Estimates for ideal, clean interfaces

Task: estimate the ML-r²SCAN+rVV10 result for Ibam V6Si5(110) on P42/mnm TaO2(100).
Answer: ideal work of separation (W_sep) 2.12 J/m^2